These calculated values have been blurred a little, so none is exact

formula; space group; system; functional; remark; result
α-Al2O3; -; C atom occupying an Al site paired with a Ca_Al substitution; approximate HSE06; "C_Al–Ca_Al(-4) has rearranged away from the named sites; the host may rearrange around C_Al–Ca_Al(-4); C_Al–Ca_Al(-4) may not be converged; C_Al–Ca_Al(-6) can rearrange into a lower defect; C_Al–Ca_Al(-6) has rearranged away from the named sites; the host may rearrange around C_Al–Ca_Al(-6); C_Al–Ca_Al(-6) may not be converged"; -4/-6 thermodynamic level (from VBM) 7.2 eV
bulk 2H-MoS2; -; interstitial H; approximate HSE06; -; E(+1/0) − E_VBM 0.57 eV
β-Si3N4; -; carbon atom occupying a silicon site paired with a titanium atom occupying a silicon site; approximate HSE06; -; location of ε(-1/-2) above the valence band edge 4.57 eV
monoclinic ZrO2; P21/c; C on the O sublattice with one Sr atom in place of a host Zr atom as its nearest neighbour; approximate HSE06; -; transition level for 0/-1 relative to the VBM 2.87 eV
silicon; -; B_Si-Mn_i pair; approximate HSE06; -; ε(+1/0) − E_V 0.29 eV
rock-salt MgO; -; vacant Mg site as a nearest neighbour of interstitial H; approximate HSE06; -; thermodynamic charge transition level (+1/0) from the valence band 0.41 eV
C; Fd-3m; Ge in place of one C atom next to P on the C site; approximate HSE06; at or just beyond a band edge in HSE06; position of the 0/-1 level above the VBM 5.35 eV
monoclinic HfO2; -; Ti_Hf-V_O pair; approximate HSE06; -; ε(+1/0) referenced to the valence band edge 4.38 eV
anatase TiO2; I41/amd; Nb substituting for Ti next to Y on the Ti sublattice; approximate HSE06; -; +1/0 ionization level above the VBM 0.45 eV
monoclinic Ga2O3; -; nearest-neighbor pair of Mg in place of one Ga atom and substitutional Mg on the Ga sublattice; approximate HSE06; -; transition level above valence band (0/-1) 0.93 eV
alpha-quartz SiO2; -; Mg_Si substitution beside substitutional fluorine on the oxygen sublattice; approximate HSE06; "the host may rearrange around F_O–Mg_Si(+2); the host may rearrange around F_O–Mg_Si(+1)"; ε(+2/+1) above the valence band maximum 0.21 eV
zinc-blende GaAs; F-43m; complex of B at a site normally held by Ga and the Se-on-As substitution at nearest-neighbour separation; approximate HSE06; at or just beyond a band edge in HSE06; thermodynamic charge transition level (+1/0) from the valence band 1.65 eV